Estimates, from a fitted model

For each compound: ML-estimated E_g [eV]; ML-estimated thermal conductivity [W/(cm K)]; ML-estimated point of fusion [K]; ML-estimated atomic volume Ω [Å^3]; ML-estimated volume modulus [GPa]
O$_{4}$SbTl$_{3}$ is 2.5, 0.013, 890, 19.72, 23.4
CaY$_{2}$Te$_{4}$ is 1.6, 0.015, 1679, 33.5, 41.9
Bi$_{2}$SnSe$_{3.9}$S$_{0.1}$ is 0.43, 0.0068, 944, 27.8, 41.1
TlCoSe$_{2}$ is 0.51, 0.012, 1008, 22.0, 44.0
Na$_{4}$Cd$_{3}$Ge$_{2}$Sb$_{2}$O$_{14}$ is 3.4, 0.026, 1366, 13.03, 87
H$_{3}$PS$_{3}$O$_{13}$ is 7.5, 0.016, 460, 11.86, 20.7
Cs0.1In0.9Hg7S6Cl5 is 2.5, 0.0043, 797, 25.5, 27.9
Ag$_{3}$DyAl$_{2}$Se$_{6}$ is 2.1, 0.0036, 1239, 24.3, 54
Cd0.4Mn0.6Ga2Se4 is 2.4, 0.015, 1234, 25.0, 43.9
Ti0.05Ru0.95Se1.95 is 0.9, 0.079, 1690, 17.50, 151
TlPrTe$_{3}$ is 0.52, 0.039, 1125, 33.3, 35.5
Al$_{0.86}$Ga$_{0.14}$P is 2.5, 0.23, 2101, 20.4, 88
RbCl$_{0.4}$F$_{0.6}$ is 8.6, 0.013, 953, 27.4, 23.1
Ni12Ge17(B4O29)2 is 4.1, 0.045, 1622, 10.25, 148
As$_{2}$Ge$_{3}$ is 0.78, 0.067, 769, 21.4, 49.7
Na2AgO2I is 2.3, 0.009, 919, 19.94, 34.2
Eu$_{2}$As$_{0.8}$P$_{0.2}$Br is 1.2, 0.016, 1553, 31.1, 35.0
K6W2Se2O13 is 4.1, 0.010, 1032, 16.61, 32.7
Sn$_{0.95}$Na$_{0.05}$S is 1.2, 0.011, 1017, 24.7, 33.3
SrZn$_{6}$N$_{8}$ is 1.9, 0.039, 1392, 12.33, 119
Bi$_{1.33}$Sb$_{0.67}$NdO$_{4}$Cl is 2.1, 0.015, 1341, 16.94, 74
Li$_{4}$SiS$_{4}$ is 4.3, 0.028, 1204, 18.07, 37.8
Nd$_{0.95}$Sm$_{0.05}$TaO$_{4}$ is 4.7, 0.023, 2157, 13.20, 159
PbFe15O23 is 2.0, 0.069, 1645, 10.51, 190
Ba(AlSe$_{2}$)$_{2}$ is 4.2, 0.014, 1494, 28.5, 31.9
CePS4 is 2.7, 0.016, 1389, 23.5, 43.3
Sr$_{2}$MgTeO$_{6}$ is 4.3, 0.035, 2179, 12.38, 140
Ru0.3Ir0.7O5S is 1.4, 0.046, 901, 12.79, 44.9
Ba$_{6}$La$_{2}$Ti$_{4}$O$_{17}$ is 3.9, 0.014, 1969, 15.80, 96
Al$_{0.1188}$Yb$_{0.0012}$Ga$_{0.38}$In$_{0.5}$P [No. 216] is 2.0, 0.09, 1331, 22.8, 78
NaAs$_{3}$(SeO$_{6}$)$_{2}$ is 4.4, 0.021, 866, 13.78, 41.5
CuAuO4 is 1.2, 0.10, 824, 12.11, 66